Estimates, from a fitted model

For each compound: ML-estimated elastic constant C12 [GPa]; ML-estimated linear thermal expansivity [10⁻⁶/K]
KTlBr2: 8.3 34.1
europium dibromide: 14.9 23.9